All results below come from a machine-learned surrogate that estimates what the named method would give; none is a calculation or measurement. Some random noise has been added.

The complex binding energy for neutral pair from neutral constituents (energy released on pairing) obtained with ML-estimated HSE for selenium-site chlorine next to an interstitial aluminum atom in zinc-blende ZnSe is about 0.80 eV.
As for ZrN(001) coated with Sn(100), with 5.7 boron atoms per square nanometre at the boundary (remark: this method has passed no lab check, and failed one on pairs that react), the relaxed film-substrate work of separation with ML-estimated r2SCAN+rVV10 comes out at 1.61 J m-2.
Modelling Ba on Si(001) with an interstitial silver atom at the interface (remark: an idealized interface) with ML-estimated r²SCAN, one finds that the segregation energy per atom (most stable interface position minus a position inside the semiconductor) is -3.38 eV.
For Cr(110) bonded to baddeleyite-structured HfO$_{2}$(111) with 12.3 atoms/nm² of manganese in between (remark: not checked against measurements), the ML-estimated r²SCAN relaxed separation work (lower of the values for leaving the impurity on the film or on the substrate) is about 2.03 J m-2.
Evaluating the relaxed separation energy per unit area for IrO$_{2}$(100) coated with Rh(001), with an amount of nitrogen equivalent to 1/2 ML at the boundary (remark: this method has passed no lab check, and failed one on pairs that react) with ML-estimated r2SCAN+rVV10 gives 2.25 J m-2.
ML-estimated r²SCAN | the interface between Sn(100) and MoO$_{2}$($\bar{1}$01) containing a sheet density of 9.2e14 phosphorus atoms per cm² (remark: not checked against measurements) | relaxed film-substrate work of separation | 0.35 J m-2
Here the interstitial trapping energy for the Bi3V cluster in Si after capturing an interstitial hydrogen atom (remark: all defects neutral) is given by ML-estimated HSE as 2.5 eV.
The dopant segregation energy for an interface between ScAl$_{3}$ (Cu3Au type) and Si(110) containing one aluminum atom in an interstitial position (remark: an idealized interface), according to ML-estimated r²SCAN, is -3.0 eV.
Using ML-estimated HSE, we find that the pair binding energy for neutral defects (energy released on pairing) for a pair made of a substitutional As impurity at the O site and a Zr interstitial in monoclinic HfO2 (#14) is about 4.55 eV.
Turning to an extra iron atom between lattice sites at the plane of contact between CoSi$_{2}$ (fluorite type) and SiGe(110) (remark: an idealized interface), the ML-estimated r²SCAN segregation energy (minimum dopant energy over interface sites minus its energy within the semiconductor) amounts to -3.1 eV.
Within ML-estimated r²SCAN, the bulk-to-interface segregation energy for tellurium occupying one Si site at an interface site in the RhGa/SiGe(110) stack (remark: an idealized interface) comes to -1.6 eV.
Within ML-estimated HSE, the binding energy (positive if bound) for neutral pair from neutral constituents for Bi on O's site next to interstitial Au in anatase TiO2 (I41/amd) comes to about 1.5 eV.
For reference, the ML-estimated r²SCAN impurity-modified work of separation for Pd(111) on ZnO(10$\bar{1}$0) with 9.0e14 chlorine atoms per square centimetre where the two meet (remark: not checked against measurements) is 0.43 J m-2.
In the case of Al(Cu)-Ga(Cu) in red copper oxide (Pn3̄m), the binding energy (positive if they attract) (between neutral defects) from ML-estimated HSE is 1.4 eV.
The predicted binding energy (positive if they attract) (between neutral defects) for zirconium at a substitutional site complexed with arsenic at a substitutional site in Ge, using ML-estimated HSE, is 1.2 eV.
Based on ML-estimated r2SCAN+rVV10, the relaxed film-substrate work of separation for Ni(001) in contact with MgTiO$_{3}$(10$\bar{1}$4) across an interface containing 1.1e15 atoms/cm² of sulfur (remark: this method failed a lab check: a work of adhesion's change between two substrates) is estimated at about 0.3 J m-2.
With exchange and correlation described by ML-estimated HSE, the binding energy (positive if they attract) (between neutral defects) for the C$_\text{As}$–Cl$_\text{i}$ center in zinc-blende aluminium arsenide (F$\bar{4}$3m) is 1.2 eV.
Next is the Cu(001)/4H-structured SiC(11$\bar{2}$0) boundary decorated with carbon impurities at 8.4e14 cm⁻² (remark: this method failed its lab check), where ML-estimated r2SCAN+rVV10 puts the interfacial work of separation (both surfaces relaxed, impurity retained by the one that binds it more strongly) at 1.5 J m-2.
